Estimates, from a fitted model

compound | ML-estimated band gap [eV]
zinc nickel oxide Zn0.78Ni0.22O | 3.46
palladium lead chloride PdPbCl4 | 2.08
mercury samarium gallium telluride Hg2SmGaTe5 | 0.82
Tl0.85Rb0.15InSe2 (space group I4/mcm) | 1.49
K3H0.25Se2Au0.75 | 2.44
SrY2Se4 | 2.38
NaCr5Te8 | 0.19
HfSSe | 1.51
KTaS2 | 1.34
Zn2Ga2Se5 | 2.34
cesium iron cobalt sulfide CsFe1.7Co0.3S3 | 0.75
BiOBr0.23Cl0.77 | 3.06
cesium yttrium cadmium iodide Cs2Y2Cd3I14 | 3.35
Sb2AuSe2I2Cl3 | 1.56
cesium lithium titanium oxide CsLiTiO3 | 4.21
Tl2Sn(ZnTe3)2 | 0.75
Mg2GeS4 | 3.15
AlPSe4 (space group I41/acd) | 2.34
lithium calcium antimonide LiCa4Sb3 | 1.21
Ca3Ti3Si6PbO22 | 3.76
magnesium silver indium telluride Mg2AgInTe4 | 1.69
barium scandium selenide BaSc2Se4 | 1.74
BaTiTlPS6 | 1.95
barium magnesium hydride Ba4MgH10 | 3.31
rubidium neodymium cadmium sulfide RbNdCdS3 | 3.05
Ag6PSe0.6S4.4Br | 1.87
Na2Ga1.92In0.08GeSe6 | 2.55
rubidium tin iodide Rb4SnI6 | 2.91
Sr6Ca5NbV3N14 | 2.21
cesium potassium molybdenum iodide Cs1.6K0.4MoI6 | 1.03
samarium zinc phosphide SmZn3P3 | 0.59
rubidium yttrium selenide RbYSe4 | 1.78